Provenance: each value below was estimated by a machine-learned model emulating the named method, and none was calculated or measured. Some random noise has been added.

The association energy for neutral defects (energy cost of separating the pair) for Bi on La's site next to Co on Al's site in rhombohedral LaAlO3 (R-3c), according to estimated HSE06, is 0.4 eV.
Entry for Hf-terminated HfB<sub>2</sub>(0001) (aluminium diboride type) covered first with 6.3 atoms of Cl per square nanometre and then with K(110) (remark: not checked against measurements): estimated r2SCAN interfacial work of separation (both surfaces relaxed, impurity retained by the one that binds it more strongly) = 0.57 J/m^2.
For the relaxed film-substrate work of separation for an interface holding a sheet density of 1.0e15 B atoms per cm² between TiN(001) and C-terminated W<sub>2</sub>C(110) (ζ-Fe2N type) (remark: not checked against measurements), the estimated r2SCAN value is about 1.38 J/m^2.
Method: estimated r2SCAN; property: best-site segregation energy (interface minus semiconductor interior); structure: O at an interstitial site at the interface of Si(110) with an overlayer of ScRh<sub>3</sub> (remark: an idealized interface); value: -0.6 eV.
Using estimated HSE06, we find that the pair binding energy (neutral pair from neutral constituents, positive if bound) for H on Ge's site next to Ni on Ge's site in diamond-cubic Ge (Fd-3m) is 0.7 eV.
In estimated HSE06, the binding energy (positive if they attract) (between neutral defects) associated with C on Sb's site next to O on Sb's site in zinc-blende GaSb (F-43m) is about 1.2 eV.
